Surrogate-model predictions

cubic Sc2O3 (space group Ia-3), Y on Sc's site next to a vacancy of O | surrogate hybrid DFT (HSE06) (remark: shallow levels aren't counted) | ε(+/0) − E<sub>v</sub> 4.21 eV
C (space group Fd-3m), Si on C's site next to Sn on C's site | estimated hybrid DFT (HSE06) (remark: shallow levels aren't counted) | ε(+/0) − E<sub>v</sub> 1.18 eV
2H-MoS2 (space group P63/mmc), Ca on Mo's site next to Nb on Mo's site | ML-predicted hybrid DFT (HSE06) (remark: shallow levels aren't counted) | ε(2-/3-) − E<sub>v</sub> 1.15 eV
wurtzite AlN (space group P63mc), Cd on Al's site next to Sr on Al's site | estimated hybrid DFT (HSE06) (remark: shallow levels aren't counted) | ε(-/2-) − E<sub>v</sub> 1.97 eV
zinc-blende ZnS (space group F-43m), vacancy of S next to interstitial Li | ML-hybrid DFT (HSE06) (remark: shallow levels aren't counted) | ε(3+/+) − E<sub>v</sub> 0.92 eV
zircon (ZrSiO<sub>4</sub>), Te<sub>O</sub>-Al<sub>Zr</sub> complex | ML-estimated hybrid DFT (HSE06) (remark: shallow levels aren't counted) | ε(+/0) − E<sub>v</sub> 2.29 eV
cubic Y<sub>2</sub>O<sub>3</sub> (space group Ia-3), Ta<sub>Y</sub>-Ag<sub>Y</sub> complex | ML-predicted hybrid DFT (HSE06) (remark: shallow levels aren't counted) | ε(0/-) − E<sub>v</sub> 4.93 eV
quartz (SiO<sub>2</sub>) (space group P3<sub>2</sub>21), N<sub>i</sub>-Cu<sub>Si</sub> complex | ML-estimated hybrid DFT (HSE06) (remark: shallow levels aren't counted) | ε(3-/4-) − E<sub>v</sub> 6.45 eV